These calculated values have been blurred a little, so none is exact

monoclinic ZrO2 (space group P21/c), F on the O site paired with a Ga atom occupying a Zr site / approximate HSE06 / binding energy (positive if they attract) (Fermi level at mid-gap): 0.58 eV
bixbyite Sc2O3, 1NN complex of the N_O substitutional defect with a vacant O site / approximate HSE06 / complex binding energy, N_O(-1) + v_O(+1) → N_O–v_O(0): -0.31 eV
wurtzite GaN, substitutional indium on the gallium sublattice next to a gallium interstitial / approximate HSE06 / binding energy, neutral complex from neutral partners: 0.23 eV
cubic BN, Be on B's site next to Si on B's site / approximate HSE06 / binding energy for all-neutral constituents: 6.64 eV